Machine-learning estimates, not calculations

I4/mmm Pt2Si(100) on Pm-3m BaNbO3(110)
functional: ML-r2SCAN+rVV10
ideal work of separation: 1.65 J m⁻²

TiSb<sub>2</sub>(101) deposited on Ta(110)
functional: ML-r2SCAN+rVV10
ideal work of separation: 3.5 J m⁻²

Nb(111) deposited on La<sub>2</sub>O<sub>2</sub>S(0001)
functional: ML-r2SCAN+rVV10
remark: this method failed a lab check: work of separation
ideal work of separation: 1.81 J m⁻²

CoSn(0001) deposited on Ti<sub>3</sub>O(0001)
functional: ML-r2SCAN+rVV10
ideal work of separation: 5.11 J m⁻²